Estimated by a model fitted to DFT

P-6m2 MoP(0001) on P-3m1 SrMg2N2(0001) by estimated r2SCAN+rVV10 (remark: this method failed a lab check: work of separation) -> work of separation 1.56 J/m²
niobium gallium carbide (0001) [P6<sub>3</sub>/mmc]/ThNi<sub>2</sub>(10-11) [P6/mmm] by estimated r2SCAN+rVV10 -> work of separation 3.87 J/m²
indium(101)/zinc gallate (001) (spinel type) interface by estimated r2SCAN+rVV10 (remark: this method failed a lab check: a work of adhesion's change between two substrates) -> work of separation 0.93 J/m²
Na<sub>3</sub>AgO<sub>2</sub>(110) [Ibam]/barium magnesium fluoride (010) [Cmc2<sub>1</sub>] by estimated r2SCAN+rVV10 -> work of separation 0.72 J/m²
molybdenum dioxide (100) [P2<sub>1</sub>/c]/trititanium aluminide (0001) [P6<sub>3</sub>/mmc] by estimated r2SCAN+rVV10 -> work of separation 3.84 J/m²
diyttrium carbide (0001) [R-3m]/MnGa(001) [P4/mmm] by estimated r2SCAN+rVV10 -> work of separation 2.68 J/m²
ruthenium aluminide (110)/germanium dioxide (0001) (quartz structure) interface by estimated r2SCAN+rVV10 (remark: this method failed a lab check: a work of adhesion's change between two substrates) -> work of separation 0.56 J/m²
SrAg<sub>5</sub>(0001) [P6/mmm]/chromium(III) chloride (0001) [R-3] by estimated r2SCAN+rVV10 (remark: this method failed a lab check: work of separation) -> work of separation 0.39 J/m²